Every entry in this file is a machine-learned estimate of what the listed functional would return, not a calculated or measured result. Some random noise has been added.

The value we adopt for the ML-r2SCAN segregation energy (negative when the best interface site is more stable than a site inside the semiconductor) of a single In atom replacing Ge at the junction of Zr2Si and Ge(001) (remark: an idealized interface) is about -1.03 eV.
ML-r2SCAN | a single Sc interstitial at the interface of Mo (bcc) on Ge(111) (remark: an idealized interface) | minimum segregation energy (interface minus semiconductor interior, at the most favourable site) | -2.9 eV
Within ML-r2SCAN, the segregation energy (minimum dopant energy over interface sites minus its energy within the semiconductor) for substitutional P in the interfacial region of YIn3/Si(110) (remark: an idealized interface) comes to -1.2 eV.
When substitutional Mg at the plane of contact between VGe2 and Si(111) (remark: an idealized interface) is treated with ML-r2SCAN, the dopant segregation energy (positive if the dopant prefers the semiconductor interior to every interface site) is -2.91 eV.
[ML-r2SCAN] The interfacial segregation energy for amorphous Ga0.7La0.3O1.5 on Si(001) with the Zn_i defect at the interface (remark: an idealized interface; a learned potential made the glass) is about -2.5 eV.
The table lists the ML-r2SCAN interfacial segregation energy (energy at the preferred interface site, taking the semiconductor interior as zero) for Te on a host lattice site at the buried interface of Mg-covered Si(110) (remark: an idealized interface) as -1.8 eV.
When interstitial Sc where Mo meets SiGe(001) (remark: an idealized interface) is treated with ML-r2SCAN, the best-site segregation energy (interface minus semiconductor interior) is about -2.3 eV.
For vanadium at an interstitial site where Mo3Ga meets Si(111) (remark: an idealized interface), the minimum segregation energy (interface minus semiconductor interior, at the most favourable site) expected from ML-r2SCAN is -2.1 eV.
For one Sb atom in place of a host Si atom in the interfacial region of amorphous Al2Mg2O5/Si(001) (remark: an idealized interface; a learned potential made the glass), we find the ML-r2SCAN segregation energy (negative when the best interface site is more stable than a site inside the semiconductor) to be -0.6 eV.
Based on ML-r2SCAN, the segregation energy for an interface between RhO2 (relaxed from COD 1538934) and SiGe(001) containing B on a host lattice site (remark: an idealized interface) is estimated at -1.3 eV.
